Estimates for ideal, clean interfaces

With ML-estimated r2SCAN+rVV10, we obtain for the ErMg(110) (Pm-3m)/HfSi2(010) (Cmcm) interface a work of separation of 3.07 J/m².
Calculations on the Pd4S(110) (P-421c)/WN(10-12) (P-6m2) interface with ML-estimated r2SCAN+rVV10 yield a work of separation of 4.18 J/m².